# Estimates from a network trained on simulations for real and hypothetical materials

AlSrO2 (space group P63/mmc, No. 194)
functional: ML-r2SCAN meta-GGA
average linear thermal expansion coefficient at room temperature: 10.4 ×10⁻⁶ K⁻¹

Mo3N4 (space group P-6m2, No. 187)
functional: ML-r2SCAN, quasi-harmonic to first order
average linear CTE at room temperature (r2SCAN): 4.3 ×10⁻⁶ K⁻¹

InPtPd6 (space group C2/m, No. 12)
functional: ML-r2SCAN meta-GGA
average linear thermal expansion coefficient at room temperature: 11.8 ×10⁻⁶ K⁻¹

Ni2N (space group Pnnm, No. 58)
functional: ML-r2SCAN meta-GGA
average linear thermal expansion coefficient at room temperature: 10.2 ×10⁻⁶ K⁻¹